Estimates, from a fitted model

Columns: ML-estimated lattice thermal conductivity [W/m·K]; ML-estimated atomic volume Ω [Å³]; ML-estimated formation enthalpy [eV/atom]; ML-estimated indentation hardness [gigapascals]
NbCoSb (F-43m, no. 216) is 5.7 17.36 -0.32 6.5
SrMg2As2 is 5.8 25.0 -1.08 4.19
SiScSe3 is 4.02 24.1 -1.23 2.43
Ho0.91Hf3.2Fe0.8Sb11.97 is 1.29 24.5 -0.46 3.42
Yb0.94Nb0.02Fe3.98Sb12.07 (Im-3, no. 204) is 1.22 22.2 -0.19 4.24
W2TeI is 3.66 25.5 -0.10 2.32
Nb0.81RhB0.6Sb0.4 is 10.1 14.44 -0.59 9.6
Nb0.8NiRb0.7Ba0.3 (F-43m, no. 216) is 3.05 28.7 0.07 2.39
Te0.7Ge0.3RuSb2 is 1.67 23.3 -0.29 4.47
Sr0.8836Ca0.0564Fe4Sb12.08 is 1.66 22.7 -0.19 4.29
TaInRu2 is 6.4 15.65 -0.43 7.3
CuBiPd is 1.12 17.74 -0.17 2.68
GeTi2As3 is 7.2 17.15 -0.68 6.8
YZr2Ge2 is 8.8 21.0 -0.91 5.4
tristrontium diphosphide is 1.63 30.5 -1.20 2.41
GeBi2Se4 is 0.57 26.4 -0.34 0.94
GaGeSe3 is 2.61 24.2 -0.54 2.43
MgNi2As2 is 3.21 15.12 -0.43 3.35
YbHo6Sb2 is 2.45 28.7 -0.71 2.44
Ca0.595Nb0.255CoSb is 2.85 19.55 -0.53 5.3
Sr0.8648Ca0.0752Fe4Sb12.08 is 1.65 22.7 -0.19 4.28
In0.9Ga0.1As is 11.1 27.3 -0.30 3.93
RuS0.975Se0.975 is 17.3 15.97 -0.63 14.1